Provenance: each value below was estimated by a machine-learned model emulating the named method, and none was calculated or measured. Some random noise has been added.

Density functional theory with estimated r2SCAN puts the bulk-to-interface segregation energy for an interface between Cu and Si (111) containing a single N atom replacing Si (remark: an idealized interface) at -1.6 eV.
Entry for a defect pair of a Pt interstitial and Ta replacing Si in zincblende SiGe (chemically ordered alloy): estimated HSE06 E_bind (neutral pair from neutral constituents, positive = bound) = about 1.1 eV.
Property: separation energy per unit area (after relaxation, impurity kept on the side that minimizes the energy); system: the CuAu (101)-on-4H-structured SiC (10-10) interface carrying an amount of H equivalent to 3/4 ML (remark: this method failed its lab check); estimated r2SCAN+rVV10 value: 0.37 J/m2.
Entry for the Al2Si2O7/Ge (100) heterointerface hosting Pd at an interstitial site (remark: an idealized interface; a learned potential made the glass): estimated r2SCAN solute segregation energy (energy with the dopant at its preferred interface site less that with it in the semiconductor) = -1.4 eV.
Applied to a defect pair of Ta replacing Si and Ta replacing Ge in zinc-blende SiGe (compositionally ordered alloy), estimated HSE06 gives the pairing energy for neutral defects (positive = bound) as 2.1 eV.
Estimated segregation energy (dopant energy at the best interface site minus that inside the semiconductor) for B at an interstitial site at an interface site in the Lu (hcp)/Si (111) stack (remark: an idealized interface) (estimated r2SCAN): -4.1 eV.
